# Values estimated by a neural network for known or invented materials (not simulated directly)

Crystal  Symmetry  System  Functional  Four-phonon scattering as a percentage of all scattering of heat-carrying phonons
calcium chromium oxide (CaCrO4)  Cmcm  absolute temperature 300 K  ML-r2SCAN meta-GGA  15.5
NaDySe2  R-3m  at 300 K  ML-r2SCAN+rVV10  12.2
strontium thorium oxide (Sr4Th4O11)  Pm  absolute temperature 300 K  ML-r2SCAN meta-GGA  10.3
ZnTa2O6  P21/c  at 300 K  ML-r2SCAN meta-GGA  8.8